# A fitted model's guesses for possibly hypothetical materials

Compound, Space group, Theory, Optical reflectivity R at 550 nm [%]
ordered Mg7Ga0.5In0.5, No. 38, ML-r²SCAN, 89.7